According to ML-r²SCAN, Ca₂Ni₃RhSn₄ in P4̄m2, No. 115 has a spin polarisation at the Fermi level of 4 %.
At the ML-r²SCAN level, TiMo2Ga2 in P4/mbm shows a volume-normalized absorption cross section of a small nanosphere in water (400–700 nm) of 10.2 μm²/μm³.
According to ML-r2SCAN+rVV10, KIn₃Te₅ in P2₁3, No. 198 has a theoretical density of 5.15 g cm⁻³.
At the ML-r²SCAN level, Co₂CdO₄ in I4₁/a, No. 88 (at 300 K) shows a phonon thermal conductivity parallel to c of 17.0 W m⁻¹ K⁻¹.
According to ML-r²SCAN, Ca₂Rh₂Zn in Pmc2₁, No. 26 has an interband ε2 at 3 eV of 11.4.
According to ML-r²SCAN, MgPdP in P6̄2m, No. 189 has an electronic density of states at the Fermi level N(EF) of 0.460 per eV per atom.
According to ML-r²SCAN, Sr₆Ca₄La₂In₃Au₃ in Pmn2₁, No. 31 has an energy of formation including the spin-orbit interaction of -0.52 eV per atom.
At the ML-r2SCAN and HSE06 level, Gd₃NiCoS₇ in P6₃, No. 173 shows a highest figure of merit for piezoelectric energy harvesting of 1.23 GPa.